Approximate values: calculated results with some random noise added.

For the highest saddle-point energy for solute jumps of diffusion of oxygen-site nitrogen via oxygen vacancies in HfO$_2$ (P2$_1$/c, monoclinic, singly negative), approximate r2SCAN yields about 3.01 eV.
The approximate r2SCAN functional places the highest saddle-point energy for solute jumps for Ta migration by the vacancy mechanism in Cu (Fm-3m, fcc, on Cu's site, paired with a vacancy of Cu) at about 0.75 eV.
The approximate r2SCAN result for the highest saddle-point energy for solute jumps of Se migration by the vacancy mechanism in ZnTe (F-43m, zinc-blende, on Te's site, paired with a vacancy of Te, charge 0) is about 1.36 eV.
Result for diffusion of nickel-site cobalt via nickel vacancies in NiSi$_2$ (Fm$\bar{3}$m, fluorite-type) (remark: The final single points moved r2SCAN's barrier by +0.30 eV, so it depends on the k-points, or on which electronic state a run finds; In r2SCAN the search met a form with two or more host atoms on other elements' sites, 2.0 eV under the path's top; The r2SCAN search in 96 sites also met a path whose top is at only about 3.0 eV), approximate r2SCAN level, highest saddle-point energy for solute jumps: 3.41 eV.
